Estimated by a model fitted to DFT

Fm-3m Rh(100) on Ia-3 Sc2O3(100) | ML-r2SCAN+rVV10 (remark: this method failed a lab check: work of separation) | interface separation energy 1.7 J/m2
tetragonal FePt(100)/grossite CaAl4O7(100) interface | ML-r2SCAN+rVV10 (remark: this method failed a lab check: work of separation) | interface separation energy 1.16 J/m2
Ca(001) bonded to LaGaO3(100) | ML-r2SCAN+rVV10 (remark: this method failed a lab check: a work of adhesion's change between two substrates) | work of interfacial separation per unit area 2.18 J/m2
cubic LaRu2(110)/hexagonal LiPd(10-10) interface | ML-r2SCAN+rVV10 | interface separation energy 3.12 J/m2
cubic ZnS(111)B/cubic Mg2Ge(111) interface | ML-r2SCAN+rVV10 | interface separation energy 1.29 J/m2
fcc Th(110)/D03 Fe3Al(111) interface | ML-r2SCAN+rVV10 | interface separation energy 3.29 J/m2
P63mc CdS(10-10) on P-3m1 La2O2S(0001) | ML-r2SCAN+rVV10 | interface separation energy 0.89 J/m2
Pm-3m CoGa(110) on P-6m2 MoP(10-10) | ML-r2SCAN+rVV10 | interface separation energy 2.68 J/m2
cubic TaN(100)/orthorhombic NiSi(011) interface | ML-r2SCAN+rVV10 | interface separation energy 2.37 J/m2
monoclinic NbAs2(20-1)/hexagonal Mg(10-10) interface | ML-r2SCAN+rVV10 | interface separation energy 1.98 J/m2
cubic ScPt(111)/hexagonal Ru(10-11) interface | ML-r2SCAN+rVV10 | interface separation energy 3.79 J/m2
body-centered tetragonal In(110)/cementite-type Cr3C(001) interface | ML-r2SCAN+rVV10 | interface separation energy 3.06 J/m2
tetragonal Cr5B3(112)/cubic Fe(110) interface | ML-r2SCAN+rVV10 | interface separation energy 5.26 J/m2
Cd(0001) bonded to tungsten carbide-type TaN(10−10) | ML-r2SCAN+rVV10 (remark: this method has passed no lab check, and failed one on pairs that react) | work of interfacial separation per unit area 0.95 J/m2
cubic FeCo(110)/orthorhombic LaOS(201) interface | ML-r2SCAN+rVV10 (remark: this method failed a lab check: work of separation) | interface separation energy 1.76 J/m2
tetragonal MnGa(001)/rhombohedral LiCoO2(10-14) interface | ML-r2SCAN+rVV10 (remark: this method failed a lab check: work of separation) | interface separation energy 3.31 J/m2